ML-r2SCAN with HSE06 band edges gives a rhodium dioxide/gallium arsenide (110) Schottky contact (remark: this method failed a lab check) an n-type Schottky barrier of 0.94 eV.

ML-r2SCAN predicts that Sr6Cu3Ni2Sn8Sb4Au (P4mm) has a bulk modulus K of 57 GPa.